Calculated results with some random noise added

{"formula": "4H-SiC", "sg": "P63mc", "case": "vacancy of C next to interstitial H", "xc": "approximate HSE06", "association energy (energy cost of separating the pair) for V_C⁺ + H_i⁻ ⇌ (V_C-H_i)⁰ [eV]": 2.44}
{"formula": "cubic GaAs", "case": "complex of antisite As on the Ga sublattice and a Mg-on-Ga substitution", "xc": "approximate HSE06", "association energy (energy cost of separating the pair) for Fermi energy at mid-gap [eV]": 0.66}